Estimated by a model fitted to DFT

TbHg(100) covered by β-W(100) was studied in estimated r2SCAN+rVV10, where its ideal work of separation (W_sep) equals 4.09 J/m^2.
Fm-3m PaAs(100) on Fm-3m InTe(100) was studied in estimated r2SCAN+rVV10, where its ideal work of separation (W_sep) equals 0.94 J/m^2.
Within estimated r2SCAN+rVV10, AlInP2(001) [zincblende (100)] covered by ZnSiAs2(100) is found to have an ideal work of separation (W_sep) of 0.83 J/m^2.
Within estimated r2SCAN+rVV10, P4/mmm TiAl(101) on R-3c Ti2O3(0001) is found to have an ideal work of separation (W_sep) of 2.34 J/m^2.
Within estimated r2SCAN+rVV10, P63/mmc Tl(10-11) on F-43m BeS(110) (remark: this method failed a lab check: work of separation) is found to have an ideal work of separation (W_sep) of 0.38 J/m^2.
the Na(110)/Mo2B(101) interface was studied in estimated r2SCAN+rVV10 (remark: this method has passed no lab check, and failed one on pairs that react), where its separation work equals 1.46 J/m^2.
Within estimated r2SCAN+rVV10, C2/m TaAs2(20-1) on R-3m MgAl2Se4(0001) (remark: this method failed a lab check: work of separation) is found to have an ideal work of separation (W_sep) of 0.27 J/m^2.
AlF3(10-14) covered by LaOF(100) was studied in estimated r2SCAN+rVV10, where its ideal work of separation (W_sep) equals 0.84 J/m^2.
P63/mmc La(0001) on R-3m NaTmS2(0001) was studied in estimated r2SCAN+rVV10 (remark: this method failed a lab check: work of separation), where its ideal work of separation (W_sep) equals 1.29 J/m^2.
Within estimated r2SCAN+rVV10, the TiN(001)/Pd-terminated PdCoO2(0001) interface (remark: this method has passed no lab check, and failed one on pairs that react) is found to have a separation work of 3.11 J/m^2.
Co2MnGa(110) covered by hexagonal NbN(10-11) was studied in estimated r2SCAN+rVV10, where its ideal work of separation (W_sep) equals 3.92 J/m^2.
Within estimated r2SCAN+rVV10, Pb2OClF(010) covered by HoAs(100) (remark: this method failed a lab check: work of separation) is found to have an ideal work of separation (W_sep) of 0.55 J/m^2.